orthorhombic TlYCaTe2Se (space group Cmcm); ML-HSE06; electronic permittivity 7.96
trigonal ordered W0.5Mo0.5Se1.5S0.5 (space group P3m1); ML-HSE06; electronic permittivity 11.8
monoclinic In2Zn3AlRb3Te9 (space group Cm); ML-HSEsol; electronic permittivity 6.16
hexagonal Zn2Sr2Sb2O (space group P63/mmc); ML-HSE06; electronic permittivity 9.2
Cs3Cr2H9 (space group P63/mmc); ML-r2SCAN; electronic permittivity 3.05
monoclinic arsenic anhydride (space group C2/c); ML-r2SCAN; electronic permittivity by r2SCAN 3.94
tetragonal GaSrRbTeO6 (space group I-4); ML-r2SCAN; electronic permittivity by r2SCAN 3.94
NaMgRhF6 (space group P-31c); ML-HSE06; electronic permittivity 2.15
W2PtO6 (space group Pbcn); ML-HSE06, on the structure from r²SCAN+U; electronic permittivity in HSE06 7.30
monoclinic Bi2S3O10 (space group C2/c); ML-r2SCAN; electronic permittivity by r2SCAN 3.61
orthorhombic W8Mn7MgF48 (space group Pmna); ML-HSE06; electronic permittivity 2.25
LaBi2Se4I (space group P4/mmm); ML-HSE06; electronic permittivity 10.1
triclinic ordered YSnAuSe1.5S1.5 (space group P1); ML-r2SCAN; electronic permittivity 10.1
monoclinic Cr2Ag2SbS6 (space group C2/m); ML-HSEsol; electronic permittivity 7.31
Ba2Tl2O5 (space group Ima2); ML-r2SCAN; electronic permittivity 5.30
monoclinic Ga2GeO5 (space group P21/c); ML-r2SCAN; electronic permittivity 3.52